At the ML-r2SCAN level, LaGa$_{2}$ (Fd$\bar{3}$m) shows a phonon-limited resistivity at 300 K of 55 μΩ cm.